ML estimates for known or invented materials.

Sc2Rh3Al9 (C2/c)
functional: ML-r²SCAN
estimated band gap: 0.00 eV

orthorhombic Br$_{11}$Cs (Pmma, #51)
functional: ML-r2SCAN+rVV10
estimated band gap: 1.66 eV

tetragonal CMg$_2$NbSn (P4/mmm, #123)
functional: ML-r²SCAN
estimated band gap: 0.00 eV

monoclinic C$_2$Cr$_2$O$_6$ (C2/m, #12)
functional: ML-r2SCAN+U+rVV10
estimated band gap: 1.32 eV